Estimates, from a fitted model

# ML-estimated high-frequency dielectric constant; ML-estimated Debye temperature Θ_D [K]; ML-estimated volume per atom [Å³/atom]; ML-estimated fundamental band gap [eV]
Ga₃SbCl₁₂ | 2.98 150 29 4.33
Y₃Tm₃Fe₆HgO₁₉ | 5.0 450 11.7 1.89
rubidium copper fluoride (RbCuF₃) | 2.64 300 14.4 3.24
Y2MgHg3Se7 | 7.8 180 26 1.51
CaB0.05Si0.95P2 | 8.5 390 21 1.96
CaMg5Ni2P2O13 | 2.87 640 10.5 4.48
Al₀.₆₄In₀.₁₃Ga₀.₂₃P₀.₀₈N₀.₉₂ | 4.86 690 11.9 3.75
rhombohedral C₃Ga₆N₂ [R3m] | 7.5 520 12.2 1.44